Rough figures, taken from calculations and perturbed at random.

The approximate r²SCAN data give the mean segregation energy ΔE_seg per point defect for a (20-23) grain boundary in Ru with interstitial O at sites 1 and 3 and substitutional O at the loose site as -1.65 eV.
The ΔE_seg (deepest site) for a solid solution of yttrium in nickel at a temperature of 550 K, according to approximate r²SCAN, is about -1.71 eV.
The table lists the approximate r2SCAN+rVV10 with HSE06 band edges ΔEc (SnF4 relative to K2MgH4) for SnF4(001) on top of K2MgH4(001) as about -4.20 eV.
With the approximate HSE06 functional, the segregation energy E_seg from the Si0.5Ge0.5 interior for phosphorus occupying Ge or Si lattice sites at the interface of Si0.5Ge0.5 on (001)-oriented silicon (1.69 x 10^14 cm^-2) (remark: the alloy is an ordered stand-in) works out to -0.1 eV.
With exchange and correlation described by approximate dielectric-dependent hybrid with spin–orbit coupling, the ΔEc (LaScO3 relative to SrHfO3) for the SrHfO3/LaScO3 heterojunction, (001) orientation, at the in-plane lattice constant of SrHfO3 (remark: this method failed a lab check: barrier for electrons) is about -0.08 eV.
Q: What is the approximate r2SCAN (Ansatz, unrelaxed) change in electron Schottky barrier height for Ga for Si in plane 3 (site 1, with 2 Ge and 2 Si as neighbours) at a contact of amorphous Ti0.50(Si,Ge)0.50 on Si0.5Ge0.5, sample 2? A: about 0.40 eV.
If you need the energy of vacancy formation for migration of the Sn_Ru–V_Ru pair in hcp ruthenium, approximate r²SCAN gives about 2.9 eV.
Property: Schottky barrier height for holes; system: a PtIn2 contact to AlGaN2(10-10) (remark: this method failed its lab check); approximate r2SCAN with HSE06 band edges value: about 1.9 eV.
Entry for In0.25Ga0.75N on (0001) GaN with P substitution for N at the interface (2.85 x 10^14 cm^-2): approximate r²SCAN segregation energy E_seg from the In0.25Ga0.75N interior = -0.17 eV.
Note on sulfur occupying Ge or Si lattice sites at the interface of Si0.5Ge0.5 on (111)-oriented silicon (1.95 x 10^14 cm^-2) (remark: the alloy is an ordered stand-in): segregation energy from bulk Si with approximate HSE06 is -0.10 eV.
At the approximate HSE06 with spin–orbit coupling level, the ΔEv (In0.4375Al0.5625As relative to In0.25Al0.75As0.875Sb0.125) for In0.4375Al0.5625As/In0.25Al0.75As0.875Sb0.125 on InP(001) is -0.2 eV.
The (0/-1) thermodynamic transition level below the conduction band edge obtained with approximate HSE06 for the H_i–V_Hf pair in HZO (Pc, modeled as an ordered alloy) (remark: the host may rearrange around v_Hf–H_i(0)) is 4.35 eV.
The short answer is that the approximate HSE06 with spin–orbit coupling ΔEv (Zn0.5Mg0.5S0.625Se0.375 relative to Zn0.75Cd0.25S0.375Se0.625) for the Zn0.5Mg0.5S0.625Se0.375/Zn0.75Cd0.25S0.375Se0.625 heterojunction, (001) orientation, at the in-plane lattice constant of GaAs is about -0.44 eV.
According to approximate HSE06 with spin–orbit coupling, the E_seg relative to the bulk for C_Ge at film site 17 of the a-Ti0.50(Si,Ge)0.50/Si0.5Ge0.5 contact (wide sample 3, neighbors: 5 Ti, 1 Ge, 3 Si) equals about -1.6 eV.
The table lists the approximate r²SCAN minimum energy found with respect to the nearest pair for charge -1 and defect–defect distance 4.56 Å for the Ge_Zr–Al_Zr pair in m-zirconia as about 0.04 eV.
As for P for Ge in plane 5 (site 3, with 3 Ge and 1 Si as neighbours) at a contact of amorphous Ti0.50(Si,Ge)0.50 on Si0.5Ge0.5, sample 9, the change in electron Schottky barrier height with approximate HSE06 with spin–orbit coupling comes out at about -1.01 eV.
In the case of monolayer WSeTe stacked on monolayer WSSe, the ΔEc (WSeTe relative to WSSe) from approximate r2SCAN+rVV10 with HSE06 band edges is 0.44 eV.
The approximate r2SCAN+rVV10 energy per unit area to separate the interface into unrelaxed slabs for monolayer arsenene on Mo(111) (remark: the sheet didn't stay whole) is 5.37 J/m2.
